A fitted model's guesses (not calculations)

Q: What does ML-DFT-r2SCAN give for Ca₂Pt(PO₄)₂ (#12)?
A: The P-wave velocity VP is 5.0 km/s.

Task: estimate the ML-r2SCAN+rVV10 with HSE06 band edges result for a cubic NaCl(100)/Sr₂CaMoS₆(110) (I4/m) junction.
Answer: band offset CBM(NaCl) − CBM(Sr₂CaMoS₆) 3.0 eV

Q: What does ML-HSE06 with spin–orbit coupling give for an In₀.₆₂₅Al₀.₃₇₅As₀.₃₁₂₅P₀.₆₈₇₅/In₀.₂₅Al₀.₇₅As₀.₃₇₅P₀.₆₂₅ heterostructure, coherently strained to (001)-oriented GaAs?
A: The predicted energy gap of In₀.₆₂₅Al₀.₃₇₅As₀.₃₁₂₅P₀.₆₈₇₅ is 1.9 eV.

Task: estimate the ML-r2SCAN+rVV10 and r2SCAN result for InTe₂ (#4).
Answer: largest thickness-shear coupling k² 9 %

Q: What does ML-r2SCAN+rVV10 shifted to the HSE06 gap give for Au4SiSe4 (P-1)?
A: The refractive index along the c axis at 589 nm is 3.4.

Q: What does ML-DFT-r2SCAN give for Y₅Zr₈Nb₂Ag₂Bi₅ (#140)?
A: The DOS at the Fermi level is 0.8 per eV per atom.

Task: estimate the ML-r2SCAN with HSE06 band edges result for a La_Ba center in monoclinic Ba₂BiSbO₆ (in the growth environment that most promotes this defect) (remark: further charges may be stable).
Answer: formation energy (charge +1, Fermi level at VBM) -0.8 eV

Task: estimate the ML-DFT-r2SCAN result for Cs4KNpTlF10 (Pmc21).
Answer: me* along c 28 m_e

Q: What does ML-r2SCAN+rVV10 give for Sr₃Ni₄Sn₂Sb₈ (#5)?
A: The energy width ΔE of the hyperbolic window is 0.00 eV.

Task: estimate the ML-r2SCAN shifted to the HSE06 gap result for Rb₂VNO₆ (#62).
Answer: n(0) 1.7

Task: estimate the ML-DFT-r2SCAN result for SrHg2 (P63/mmc).
Answer: Young's modulus 42 GPa

Q: What does ML-DFT-r2SCAN give for Sc2RuSi2 (P4/mbm)?
A: The figure of merit ρλ along the optimal transport axis is 13 ×10⁻¹⁶ Ω m².